Estimates, from a fitted model

# ML-estimated thermal conductivity [W m⁻¹ K⁻¹]; ML-estimated modulus of elasticity [gigapascals]; ML-estimated indentation hardness [GPa]; ML-estimated shear modulus [GPa]; ML-estimated mean atomic volume [Å³]
YSbIr = 8.7 150 5.8 57 21.0
CsIn₅S₈ = 1.29 53 2.15 20 24.5
Si0.86Ge0.14B3 = 28.2 296 22.0 130 10.38
AgScTe2 = 1.00 54 1.34 20 26.8
LaGaAs = 4.93 97 3.93 38 24.1
Sm₃EuSn₃O₁₂ = 2.90 219 12.3 80 13.22
CsSc₂GaGe₂Se₉ = 0.76 42.8 2.99 17 27.4
AgAuSeI₂ = 0.343 23.6 0.77 9 29.8
La₀.₈Y₀.₂Sc₂ = 7.0 59 1.02 23 28.3
LiY₀.₉₉Er₀.₀₁F₄ = 5.6 92 2.60 35 11.95
Fe₀.₄Mn₀.₆CuO₂ (No. 166) = 4.28 112 5.5 42 11.44
Fe₀.₀₄Hf₀.₉₆As = 5.8 176 6.3 69 19.23
C2/m Tm2Si2S7 = 2.09 66 3.23 25 22.7
NaTi₂FeO₆ = 3.56 181 7.6 71 10.83
Hf₂S₇Y₂ = 1.12 102 4.21 41 21.5
Zr₀.₀₈Cr₀.₉₂As = 3.83 175 7.8 72 15.69